Read every value below as a machine-learned estimate of what the stated method would give, not as a calculation or measurement. Some random noise has been added.

In the ML-estimated r2SCAN+rVV10 description of the W(110)/TaN(110) (rock salt structure) interface after the addition of S at a coverage of 0.17 ML (remark: this method has passed no lab check, and failed one on pairs that react), the separation energy per unit area (after relaxation, impurity kept on the side that minimizes the energy) is about 2.7 J/m2.
We consider the Sb(0001)/B-ended ScB2(11-21) (aluminium diboride structure) stack with N impurities at 1.9e14 cm⁻² between the layers (remark: this method has passed no lab check, and failed one on pairs that react), for which the ML-estimated r2SCAN+rVV10 relaxed work of separation (impurity left on the energetically preferred surface) is 0.9 J/m².
Going by ML-estimated r2SCAN, the relaxed work of adhesion for the Ag(001)/quartz-type SiO2(0001) stack with a sheet density of 8.8e14 S atoms per cm² between the layers (remark: not checked against measurements) should be 0.0 J/m2.
For reference, the ML-estimated r2SCAN+rVV10 relaxed work of separation (impurity left on the energetically preferred surface) for the V(110)/polar orthorhombic hafnia-type ZrO2(110) junction incorporating a sheet density of 1.1e15 Zr atoms per cm² (remark: this method failed a lab check: a work of adhesion's change between two substrates) is 2.3 J/m2.
ML-estimated r2SCAN+rVV10 puts the relaxed separation work (lower of the values for leaving the impurity on the film or on the substrate) for Pd(111)/rock salt-type TiN(110) with O at a dose of 6.8e14 cm^-2 between film and substrate (remark: this method has passed no lab check, and failed one on pairs that react) at 0.92 J/m².
This section concerns the interface between Sn(100) and rock salt-type HfN(001) containing B at 9.8 atoms per nm² (remark: not checked against measurements), whose relaxed film-substrate work of separation in ML-estimated r2SCAN is 0.90 J/m2.
In the case of the Sr(001)/Ti-ended Ti5Si3(0001) (Mn5Si3 structure) interface with H at an areal density of 5.6 nm^-2 (remark: not checked against measurements), the relaxed interfacial work of separation from ML-estimated r2SCAN is about 1.3 J/m².
ML-estimated r2SCAN | Sb(0001) on B-ended aluminium diboride-type HfB2(0001) with F at a coverage of 0.43 ML between them (remark: not checked against measurements) | relaxed interfacial work of separation | 0.2 J/m2
Note that the ML-estimated r2SCAN+rVV10 relaxed adhesion energy (work per area to split the interface, minimized over which surface keeps the impurity) for ZrO2(101) (tetragonal zirconia structure) covered first with Mn at 4.4 atoms per nm² and then with Cd(0001) (remark: this method failed a lab check: a work of adhesion's change between two substrates) is 0.7 J/m².
Our ML-estimated r2SCAN+rVV10 estimate of the relaxed separation energy per unit area for an interface holding Mg at 10.8 atoms per nm² between Bi(0001) and A-type sesquioxide-type La2O3(0001) (remark: this method failed a lab check: a work of adhesion's change between two substrates) is 0.9 J/m2.
Our ML-estimated r2SCAN+rVV10 estimate of the relaxed adhesion energy (work per area to split the interface, minimized over which surface keeps the impurity) for the V(110)/LaAlO3(11-20) (rhombohedral perovskite structure) junction incorporating 3.7 atoms/nm² of B (remark: this method failed a lab check: a work of adhesion's change between two substrates) is 2.15 J/m2.
For an overlayer of NiAl(110) on Mo2C(111) (ζ-Fe2N structure) with 0.33 ML of Zr at the buried interface (remark: not checked against measurements), ML-estimated r2SCAN gives the relaxed adhesion energy (work per area to split the interface, minimized over which surface keeps the impurity) as about 2.6 J/m².
ML-estimated r2SCAN puts the interfacial work of separation for TiN(001) in contact with rock salt-type MgO(110) across an interface containing a sheet density of 2.7e14 Cl atoms per cm² (remark: not checked against measurements) at 0.2 J/m².
ML-estimated r2SCAN predicts the relaxed work of adhesion for GeO2(100) (rutile structure) coated with Au(001), with 1 ML of B at the boundary (remark: not checked against measurements) to be 0.8 J/m2.
At the ML-estimated r2SCAN level, the relaxed work of separation (impurity left on the energetically preferred surface) for Ti-ended aluminium diboride-type TiB2(0001) covered first with an amount of Si equivalent to 1/4 ML and then with Al3Sc(111) (remark: not checked against measurements) is about 3.03 J/m2.
Within the ML-estimated r2SCAN approximation, the relaxed adhesion energy (work per area to split the interface, minimized over which surface keeps the impurity) for Nb(110) bonded to A-type sesquioxide-type La2O3(0001) with O at a coverage of 1 ML in between (remark: not checked against measurements) takes the value 1.0 J/m².
